Surrogate-model predictions

α-Al2O3 (space group R-3c), Mg on Al's site next to Ni on Al's site; estimated HSE06; binding energy of the complex (Mg_Al^- + Ni_Al^2- → (Mg_Al–Ni_Al)^3-, positive means attraction): -0.78 eV
monoclinic hafnium(IV) oxide, complex of phosphorus at the hafnium position and sulfur at the oxygen position; ML-HSE06; binding energy of the complex (P_Hf^3- + S_O^0 → (P_Hf–S_O)^3-, positive means attraction): 1.52 eV
4H-SiC (space group P63mc), O on C's site next to Pt on C's site; surrogate HSE06; binding energy of the complex (O_C^+ + Pt_C^0 → (O_C–Pt_C)^+, positive means attraction): 1.51 eV
wurtzite gallium mononitride (space group No. 186), complex of the beryllium interstitial and the sodium interstitial; surrogate HSE06; binding energy of the complex (Be_i^2+ + Na_i^+ + 2 e⁻ → (Be_i–Na_i)^+, positive means attraction): -0.13 eV